Neural-network predictions for known or invented materials:

| Formula | Space group | Theory | Estimated minimum direct band gap with spin-orbit coupling [eV] |
|---|---|---|---|
| Ca2YAgSe4 | P2/m | ML-HSE06 | 2.00 |